Crystal & Symmetry & Case & Method & Result \\
\hline
orthorhombic beryllium nitride (Be₃N₂) & #36 & neutral vacancy on the Be sublattice, Be-rich & ML-r²SCAN & defect formation energy 4.14 eV \\
La5InS4 & I4/m & - & ML-r²SCAN+rVV10 & shear modulus 39.1 GPa \\